Estimates for ideal, clean interfaces

film of WB(001) on Pd13Te3(100)
functional: ML-r2SCAN+rVV10
ideal work of separation: 3.81 J m-2